Estimated by a model fitted to DFT

Task: estimate the ML-predicted r²SCAN+rVV10 result for I4/mmm Y2BiO2(103) on I4/mmm MoSi2(101).
Answer: work of separation 1.55 J m-2